silicon nitride (Si3N4) [No. 227], B substitutional on Si by ML-DFT-HSE06 (remark: further charges may be stable) -> acceptor level (0/−1) above Ev 0.61 eV
bilayer Ba(OH)2 by ML-r2SCAN+rVV10 (remark: this method failed a lab check) -> W_sep 0.468 J m⁻²